Estimates, from a fitted model

Columns: ML-estimated lattice parameter c [ångströms]; ML-estimated bulk modulus B [GPa]; ML-estimated highest phonon frequency [cm⁻¹]; ML-estimated coefficient of thermal conductivity [W/(m K)]; ML-estimated nanoindentation hardness [GPa]
Ag3Sc2Sn2 (R-3m) is 11.54 82 216 17.2 2.8
CeCl4O12 (P4_2/n) is 6.82 21.7 1169 1.95 1.7
NaNi2P2 (I4/mmm) is 10.10 98 410 28.1 4.7
ZrFeBr6 (P-31c) is 12.95 11.6 263 0.88 1.0
V0.48W0.52PO5 (P4/n) is 5.47 37.1 1254 3.65 7.0
CaClCuSe (P4/nmm) is 10.49 50 254 1.20 1.4
TbNi3(OH)6Cl3 (P-3m1) is 7.53 53 2494 2.53 3.1
BaCa2Ti2H8.4F5.6 (I4/mmm) is 11.60 47.6 1600 1.89 3.5
EuSe1.7S0.3 (I4/mcm) is 8.70 57 257 1.16 2.4
Mg3Ga (P4/mbm) is 5.85 44.5 287 53 2.3
HoSe2Tl (R-3m) is 24.05 42.9 165 1.13 1.6
AgAl0.8Cr0.2O2 (R-3m) is 18.85 170 743 4.28 8
CCe2Cl2 (P-3m1) is 10.91 38.4 472 2.26 3.1
Ba0.7Hf0.3As (I4_1md) is 10.45 46.4 249 1.09 3.4
BF40N48Sb (I-4) is 9.36 6.6 1874 1.54 0.9
CuLuP (P6_3/mmc) is 8.05 105 304 10.2 6.2
ReH4TaO4 (I41/a) is 7.67 55 2335 2.81 4.9
GdPdReSi (P4/nmm) is 6.45 135 332 9.7 6.2
TmAl2IO4 (P4/mmm) is 10.04 99 844 3.85 6.7
FeIn2 (P6_3/mmc) is 5.41 80 204 8.9 2.9
O12PtY6 (R-3) is 9.47 164 687 3.05 10
Ta0.9Mn2.1 (P6_3/mmc) is 8.58 179 346 7.5 10
CsZnF3 (P63/mmc) is 9.36 33.0 467 1.40 1.8